compound	space group	case	functional	remark	result
monoclinic Rh3InS6	#11	-	ML-r2SCAN+SOC	-	valence-band spin-splitting constant 0.0000 eV Å
monoclinic ScIn	#9	-	ML-r²SCAN	-	ρλ product along the best axis 17.0 ×10⁻¹⁶ Ω m²
orthorhombic BaAuIn4	#63	-	ML-r²SCAN	-	volume 27.1 Å³ per atom
triclinic Pd13Ga2	#2	-	ML-r²SCAN	-	stiffness coefficient c13 138 GPa
orthorhombic Nb4FeCo2Sb4	#65	-	ML-r2SCAN+D4	-	theoretical density 8.46 g/cm^3
rhombohedral BaZn27In2Pd3	#166	-	ML-r²SCAN	-	lowest of the three principal unscreened plasma energies 4.23 eV
hexagonal YV3O8	#185	-	ML-r2SCAN+U shifted to the HSE06 gap	-	direct absorption edge (α = 1 μm⁻¹) 2.31 eV
monoclinic BiPaSe2	#15	-	ML-r²SCAN	-	ε″ (interband, 3 eV) 7.01
rhombohedral Ba7Zr(AlO3)6	#148	vacancy on the O sublattice (V_{O}), in the growth that favours it most	ML-r2SCAN with HSE06 band edges	further charges may be stable	formation energy (charge +2, Fermi level at VBM) -5.73 eV
orthorhombic SrZrO3 (010) deposited on orthorhombic MgB4 (101)	-	-	ML-r2SCAN+rVV10	-	minimum interfacial distance 1.60 Å
triclinic Zn8Ti7GeN16	#1	-	ML-r2SCANh	-	total magnetic moment per atom 0.000 μB/atom
orthorhombic Sr3CuAl4O10	#29	-	ML-r2SCAN+U	-	T_Debye 499 K
hexagonal Ba4SI6	#186	-	ML-HSE06	-	refraction index 1.93
tetragonal HfPtAu	#107	-	ML-r²SCAN	-	cohesive energy with SOC 5.89 eV per atom
Ra2SnTe3	C2/c	neutral Te vacancy	ML-r2SCAN+rVV10	-	total magnetic moment change ΔM upon vacancy formation 0.000 μB
monoclinic Y4PGa2S	#10	-	ML-r2SCAN+rVV10	-	reflectivity (550 nm) 36.6 %
monoclinic C16H13N3O5	#4	-	ML-r²SCAN	-	dimensionless Fröhlich coupling strength for electrons 5.3
tetragonal LaRhPdCs2	#129	-	ML-r²SCAN	-	DOS(E_F) (with SOC) 0.388 per eV per atom
Ti2IrAl3	P63/mmc	-	ML-r²SCAN	-	Young's modulus 233 GPa
hexagonal ScHf2B6	#191	-	ML-r²SCAN	-	average imaginary part of the interband relative permittivity (800–2500 nm) 7.3
orthorhombic Ca3IrGa	#69	-	ML-r²SCAN	-	DOS(E_F) 0.548 per eV per atom
monoclinic Nd6Si2NF3	#12	-	ML-r²SCAN	-	ε″ (interband, 3 eV) 7.72
TbAuZnAs2	P3m1	-	ML-r²SCAN	-	width of the hyperbolic region 0.000 eV
amorphous Ga26Y16Se58 (at.%)	-	-	ML-r2SCAN+rVV10	a learned potential made the glass	average coordination number 4.1
monoclinic La4MnZn	#12	-	ML-r²SCAN	-	ε″ (interband, 1.25 eV) 38.1
tetragonal PtS (001) deposited on hexagonal WSe2 (0001)	-	-	ML-r2SCAN+rVV10	-	minimum interfacial distance 3.02 Å
monoclinic Hg3Mg2O11	#12	-	ML-r²SCAN	-	theoretical density 6.72 g/cm^3
rhombohedral Y3Zn2Cu3Ag	#166	-	ML-r²SCAN	-	stiffness coefficient c33 111 GPa
cubic SmGaO3	#221	-	ML-r²SCAN	-	total IR intensity 4448 km/mol
cubic Nb2MoRu	#225	-	ML-r²SCAN	-	ε″ (interband, 1.25 eV) 44.3
orthorhombic Ti3ZrIn2	#65	-	ML-r²SCAN	-	ε″ (interband, 0.5 eV) 55
cubic Zn4SeO3	#215	-	ML-r²SCAN	-	average sound velocity 2.87 km s⁻¹